formula  theory  remark  mass density (ρ) [g/cm3]
non-crystalline N-Co-B (28 at.% Co and 6 at.% B, balance N)  ML-DFT-r2SCAN  a learned potential made the glass  4.71
non-crystalline silicon magnesium boron oxide (Si0.68Mg0.19B0.13O1.745)  ML-r2SCAN+rVV10  a learned potential made the glass  2.33